Machine-learning estimates, not calculations

[ML-predicted r2SCAN meta-GGA] SnO (P4/nmm), Hf migration by the interstitial mechanism, tetragonal, charge 0: migration barrier = 1.29 eV
[ML-predicted r2SCAN meta-GGA] AlAs (F-43m), Lu migration by the vacancy mechanism, zinc-blende, on Al's site, paired with a vacancy of Al, charge -3: migration barrier = 2.14 eV
[surrogate r2SCAN meta-GGA] zinc monosulfide (F-43m), Al_i migration, zinc-blende, 1+ charge state: migration barrier = 1.05 eV
[surrogate r2SCAN meta-GGA] scandium sesquioxide (Ia-3), Ag_i migration, bixbyite, 2+ charge state: migration barrier = 1.48 eV
[ML-predicted HSE06 hybrid DFT] cadmium(II) telluride, diffusion of Cd-site Be via Cd vacancies, 2- charge state: migration barrier = 1.61 eV
[ML-HSE06 hybrid DFT] zinc monoselenide, Ti_i migration, 4+ charge state: migration barrier = 1.85 eV
[ML-HSE06 hybrid DFT] trisilicon tetranitride (P6_3/m), C_i migration, β-phase, 2+ charge state: migration barrier = 1.02 eV
[estimated r2SCAN meta-GGA] ZnTe (F-43m), Ti migration by the vacancy mechanism, zinc-blende, on Zn's site, paired with a vacancy of Zn, charge 0: migration barrier = 1.44 eV
[estimated r2SCAN meta-GGA] zirconium(III) nitride (Fm-3m), diffusion of N-site Ru via N vacancies, rock-salt: migration barrier = 3.95 eV
[surrogate r2SCAN meta-GGA] gallium monophosphide, diffusion of Ga-site Si via Ga vacancies, 2- charge state: migration barrier = 2.5 eV
[ML-estimated r2SCAN meta-GGA] SiGe (F-43m), La_i migration, ordered zinc-blende, 1+ charge state: migration barrier = 1.69 eV
[ML-predicted HSE06 hybrid DFT] yttrium oxide fluoride (R-3m), Ta_i migration, rhombohedral, 5+ charge state: migration barrier = 2.31 eV
[ML-predicted HSE06 hybrid DFT] calcium difluoride (Fm-3m), Mo_i migration, fluorite-type, 2+ charge state: migration barrier = 2.07 eV
[ML-r2SCAN meta-GGA] Ir (Fm-3m), In migration by the vacancy mechanism, fcc, on Ir's site, paired with a vacancy of Ir: migration barrier = 2.69 eV
[ML-predicted HSE06 hybrid DFT] zirconium(IV) oxide (P4_2/nmc), diffusion of O-site N via O vacancies, tetragonal, 3+ charge state: migration barrier = 1.15 eV
[estimated r2SCAN meta-GGA] lanthanum sesquioxide (P-3m1), Cu_i migration, hexagonal, 1- charge state: migration barrier = 0.84 eV
[ML-estimated r2SCAN meta-GGA] HfO2 (P21/c), Lu migration by the interstitial mechanism, monoclinic, charge +3: migration barrier = 2.28 eV